Estimates, from a fitted model

For each compound: ML-estimated hardness [GPa]; ML-estimated atomic volume Ω [Å³]
CaSe3O10: 2.9, 14.5
SrZnSi: 3.8, 24
Li4TiSi2: 3.9, 16.4
MnH4S2O5: 1.8, 10.9
Fe0.91Cr0.09W: 14, 13.3
Pt0.95Rh0.05: 0.79, 15.0
ErCrCo3B: 10, 12.4
C2/m Ce2Ga4Pt5: 5.3, 18.3